Ru2LuO6 (31-1) surface (space group C2/c, no. 15) by ML-DFT-r2SCAN → surface energy 1.21 J/m2
SnZrO4 (010) surface (space group Pmn2_1, no. 31) by ML-DFT-r2SCAN → surface energy 1.27 J/m2
C4H8Br4O2Sn (010) surface (space group Pbcn, no. 60) by ML-DFT-r2SCAN → surface energy 0.06 J/m2
SrAs2 (010) surface (space group P2_1/c, no. 14) by ML-DFT-r2SCAN → surface energy 0.55 J/m2